Surrogate-model predictions

[ML-r2SCAN+rVV10] SiO₂(100) [P4₃2₁2] on a rhombohedral RbLaS₂(0001) substrate: work of separation = 0.5 J/m²
[ML-r2SCAN+rVV10] CrB-type NiB(110) on a tetragonal La₂O₂Te(102) substrate (remark: this method failed a lab check: work of separation): work of separation = 1.4 J/m²
[ML-r2SCAN+rVV10] P-3m1 TiTe2(0001) on Cmcm Zr3AlN(021): work of separation = 1.6 J/m²
[ML-r2SCAN+rVV10] rhombohedral Bi₄Se₃(0001) on a CrB-type NiB(111) substrate: work of separation = 0.8 J/m²
[ML-r2SCAN+rVV10] L12 NbRh₃(110) on a tetragonal SnO₂(110) substrate (remark: this method failed a lab check: work of separation): work of separation = 2.1 J/m²
[ML-r2SCAN+rVV10] β′-TaRu(101) on a cubic InSb(111)A substrate (remark: this method failed a lab check: work of separation): work of separation = 2.2 J/m²
[ML-r2SCAN+rVV10] tetragonal Co₂B(211) on a rutile IrO₂(101) substrate: work of separation = 3.2 J/m²
[ML-r2SCAN+rVV10] hexagonal NbAu₂(112̄0) on an orthorhombic Ti₆Ge₅(010) substrate: work of separation = 3.5 J/m²
[ML-r2SCAN+rVV10] L12 NbRh₃(100) on a cubic RbF(100) substrate (remark: this method failed a lab check: work of separation): work of separation = 0.9 J/m²
[ML-r2SCAN+rVV10] Pt(001)/ScPO₄(100) (zircon structure) stack (remark: this method failed a lab check: a work of adhesion's change between two substrates): work of separation = 0.8 J/m²
[ML-r2SCAN+rVV10] cubic Ir(111) on a hexagonal Pd₂Si(0001) substrate: work of separation = 4 J/m²
[ML-r2SCAN+rVV10] L12 NbIr₃(111) on a tetragonal MgF₂(101) substrate (remark: this method failed a lab check: work of separation): work of separation = 1.2 J/m²
[ML-r2SCAN+rVV10] orthorhombic PtSi(011) on a trigonal CaMg₂Sb₂(101̄1) substrate (remark: this method failed a lab check: work of separation): work of separation = 1.2 J/m²
[ML-r2SCAN+rVV10] cubic CdTe(110) on an orthorhombic In₄Te₃(010) substrate: work of separation = 0.3 J/m²
[ML-r2SCAN+rVV10] rhombohedral BaTiF₆(101̄0) on a cubic PbTe(100) substrate: work of separation = 0.2 J/m²
[ML-r2SCAN+rVV10] cubic RbCl(110) on a trigonal SrMg₂N₂(0001) substrate: work of separation = 0.3 J/m²
[ML-r2SCAN+rVV10] rhombohedral NdAlO₃(101̄4) on an orthorhombic LiB₃O₅(100) substrate: work of separation = 1.9 J/m²
[ML-r2SCAN+rVV10] R-3m CaCN2(01-12) on C2/c SrSiO3(11-1): work of separation = 0.7 J/m²
[ML-r2SCAN+rVV10] Cmcm SrSn(010) on Fm-3m Ir(100): work of separation = 2.7 J/m²
[ML-r2SCAN+rVV10] Fm-3m Al(110) on Fm-3m Co(110): work of separation = 4.2 J/m²
[ML-r2SCAN+rVV10] rutile RuO₂(100) on a tetragonal CdSnAs₂(101) substrate (remark: this method failed a lab check: work of separation): work of separation = 0.6 J/m²
[ML-r2SCAN+rVV10] β-W(110) on a tetragonal RuIn₃(101) substrate (remark: this method failed a lab check: work of separation): work of separation = 4.1 J/m²
[ML-r2SCAN+rVV10] P63/mmc PdTe(10-10) on Fdd2 Y3Ge5(001): work of separation = 1.5 J/m²
[ML-r2SCAN+rVV10] Pm-3m Pd3Sn(111) on Pm-3m ThRh3(100): work of separation = 3.4 J/m²
[ML-r2SCAN+rVV10] fluorite-type PtIn₂(111) on a chalcopyrite MgGeP₂(110) substrate (remark: this method failed a lab check: work of separation): work of separation = 1.1 J/m²
[ML-r2SCAN+rVV10] hexagonal Mo₂GaC(0001) on a C15 HfMo₂(110) substrate: work of separation = 5.1 J/m²
[ML-r2SCAN+rVV10] cubic Li₂Se(111) on a cubic CdS(111)A substrate: work of separation = 0.8 J/m²
[ML-r2SCAN+rVV10] cubic RuAl(100) on an α-MoGe₂(001) substrate: work of separation = 5.5 J/m²
[ML-r2SCAN+rVV10] bcc K(100) on a rhombohedral MoB₂(101̄4) substrate: work of separation = 1.3 J/m²
[ML-r2SCAN+rVV10] β-Mo₂N(001) on a tetragonal CoSn₂(101) substrate: work of separation = 2.3 J/m²
[ML-r2SCAN+rVV10] cubic InAs(100) on a cubic TbNiSb(110) substrate: work of separation = 1.5 J/m²
[ML-r2SCAN+rVV10] rhombohedral MoB₂(101̄4) on a layered LiNbO₂(0001) substrate (remark: this method failed a lab check: work of separation): work of separation = 1.1 J/m²